These calculated values have been blurred a little, so none is exact

diamond cubic Si, Se on the Si sublattice and Au on the Si sublattice on neighbouring sites by approximate HSE06 => charge-conserving binding energy for Au_Si(0) + Se_Si(+1) → Au_Si–Se_Si(+1) 1.83 eV